Surrogate-model predictions (not first-principles results)

Calculations on the interface between MoPt$_2$Si$_3$ and AlN(10-10) with ML-r2SCAN with HSE06 band edges (remark: this method failed a lab check) yield an electron barrier of 2.49 eV. Calculations on AgPtPd$_2$ in Cmmm, no. 65 with ML-r2SCAN yield a bulk modulus of 184 GPa. Calculations on Pb(111) on BaWO4(001) (scheelite structure) with ML-r2SCAN+rVV10 with HSE06 band edges yield an electron barrier of 2.02 eV. Calculations on the interface between crystalline IrW and HfO$_2$ with ML-r2SCAN (remark: a learned potential made the glass; this method failed a lab check) yield an effective work function of 4.45 eV. Calculations on Sr5Al2Bi in I4/mcm, no. 140 with ML-r2SCAN yield an estimated band gap of 0.00 eV. Calculations on the francium self-interstitial (Fr$_{i}$) in ReFrO$_4$ in I4$_1$/a, no. 88 with ML-r2SCAN with HSE06 band edges (remark: further charges may be stable) yield a transition level above valence band (0/-1) of 5.38 eV. Calculations on amorphous Hf–B–Te–O–N (27.9 at.% Hf, 6.5 at.% B, 6.1 at.% Te, 23.9 at.% O and 35.8 at.% N) with ML-r2SCAN+rVV10 (remark: a learned potential made the glass) yield a density of 8.49 g/cm³. With ML-r2SCAN, we obtain for HfGe$_7$Se$_{16}$ in P2$_1$/c, no. 14 (at a temperature of 300 K) an isotopically pure lattice thermal conductivity of 0.82 W/(m K). With ML-HSE06, we obtain for La$_2$B$_4$O$_9$ in P-1, no. 2 an electronic permittivity of 3.32. Calculations on MnZr on amorphous Al2O3 with ML-r2SCAN (remark: a learned potential made the glass) yield a unrelaxed work of separation of 3.11 J/m². With ML-r2SCAN, we obtain for AlY$_3$Si$_5$ in Pmm2, no. 25 an energy of formation of -0.57 eV/atom. With ML-r2SCAN+rVV10 with HSE06 band edges, we obtain for a film of MnTe(11-20) on Ag$_2$GeS$_3$(100) a valence offset (film less substrate) of 1.14 eV.